Properties predicted by machine learning for possibly hypothetical materials (not first-principles results).

We ran ML-r2SCAN on amorphous Zr–Ni–Ge (41 at.% Zr, 7 at.% Ni and 52 at.% Ge) (remark: a learned potential made the glass; the modulus is about 15% above a fully relaxed glass's) and found that its Young's modulus is 106 GPa.
When Sr6ThS8 (Fm-3m) is calculated with an ML model of an optimally tuned hybrid with spin-orbit coupling, the estimated band-gap energy is 4.54 eV.
We ran ML-r2SCAN on the a-HfO2/FeGa interface (remark: a learned potential made the glass) and found that its work of separation W_sep without relaxation is 0.89 J m⁻².
When an Er3Si5/AlGaSb2 (110) Schottky junction is calculated with ML-r2SCAN, the interface energy is 0.22 J m⁻².